Properties predicted by machine learning (not first-principles results)

We ran ML-r²SCAN on Cu4B4TeSe7 (P1, No. 1) and found that its CBM effective mass is 0.50 m₀.

We ran ML-r2SCAN+rVV10 with HSE06 band edges on TiN(001) on KBr(110) (rock salt structure) and found that its electron barrier height is 1.32 eV.

We ran ML-r²SCAN on Ni15Al4In (P4/mmm, No. 123) and found that its heat of formation is -0.34 eV atom⁻¹.

We ran ML-HSE06 with spin-orbit coupling on Hf7VSiH3O20 (Pmn2_1, No. 31) and found that its predicted electronic band gap is 4.25 eV.